Estimates from a network trained on simulations (not simulated directly)

Task: estimate the ML-r2SCAN+rVV10 with HSE06 band edges result for Sr2Ge(001) [Pnma] on top of Zn2PN3(100) [Cmc21].
Answer: valence-band edge of Sr2Ge above that of Zn2PN3 2.2 eV

Task: estimate the ML-r2SCAN+rVV10 with HSE06 band edges result for K3Bi(10-10) [P63/mmc] on top of BaTiO3(100) [P4mm].
Answer: valence-band edge of K3Bi above that of BaTiO3 3.3 eV

Q: What does ML-r2SCAN+rVV10 with HSE06 band edges give for Ba2ZnBi2(011) [Ibam] on top of ZnSe(110) [F-43m]?
A: The valence-band edge of Ba2ZnBi2 above that of ZnSe is 1.9 eV.

Task: estimate the ML-r2SCAN+rVV10 with HSE06 band edges result for Al4CO4(010) [Cmc21] on top of ZrO2(100) [P42/nmc].
Answer: valence-band edge of Al4CO4 above that of ZrO2 0.4 eV

Q: What does ML-r2SCAN+rVV10 with HSE06 band edges give for ZnSiO3(110) [C2/c] on top of Cu2O(110) [Pn-3m], coincidence cell 3?
A: The valence-band edge of ZnSiO3 above that of Cu2O is -3.2 eV.

Task: estimate the ML-r2SCAN+rVV10 with HSE06 band edges result for I222 Ag2BaSnSe4(001) on P63mc GaN(10-10), fit 2.
Answer: valence-band edge of Ag2BaSnSe4 above that of GaN 1.9 eV

Q: What does ML-r2SCAN+rVV10 with HSE06 band edges give for Pm-3m Ca3PN(110) on R-3m CdCN2(01-12)?
A: The valence-band edge of Ca3PN above that of CdCN2 is 2.2 eV.

Task: estimate the ML-r2SCAN+rVV10 with HSE06 band edges result for Bi2Te2Se(0001) [R-3m] on top of Al2O3(100) [C2/m].
Answer: valence-band edge of Bi2Te2Se above that of Al2O3 2.5 eV